Surrogate-model predictions for possibly hypothetical materials.

Ir(001) deposited on Sn-terminated CaSnO3(010) (orthorhombic perovskite structure) / ML-r2SCAN+rVV10 with HSE06 band edges / electron Schottky barrier: 1.78 eV
In(101) on ThO2(110) (fluorite structure) / ML-r2SCAN+rVV10 with HSE06 band edges / electron Schottky barrier: 2.46 eV